Surrogate-model predictions

P4/mbm Mo3B2(110) on I4/mmm SrGa4(101) / estimated r²SCAN+rVV10 / work of separation (WoS): 3.62 J/m2
ZrPtGe(101) deposited on Al(100) / estimated r²SCAN+rVV10 / work of separation (WoS): 3 J/m2